# Approximate values from a learned model for materials that may not exist (not first-principles results)

C2/c ZnSiO3(100) covered by P4/mmm MnAl(001); ML-r2SCAN+rVV10 with HSE06 band edges (remark: this method failed a lab check); electron barrier 1.14 eV